Surrogate-model predictions

| Crystal | Symmetry | Case | Functional | Remark | Result |
|---|---|---|---|---|---|
| silicon | - | Ag-Cr pair (Ag_Si–Cr_i) | ML-estimated hybrid DFT (HSE06) | shallow levels aren't counted | transition level above valence band (+1/0) 0.41 eV |
| InGaZnO4 | P2/m | Na on Ga's site next to Zr on Ga's site, an ordered alloy | ML-hybrid DFT (HSE06) | shallow levels aren't counted | transition level above valence band (+1/0) 0.44 eV |
| HfSiO4 | I41/amd | Zn on Hf's site next to interstitial Ni | ML-hybrid DFT (HSE06) | - | binding energy (positive if they attract) (Zn_Hf(-1) + Ni_i(+2) → Zn_Hf–Ni_i(+1)) 3.08 eV |
| TiO2 | I41/amd | Fe migration by the interstitial mechanism, anatase, charge +2 | ML-predicted DFT (r2SCAN) | - | migration barrier 0.82 eV |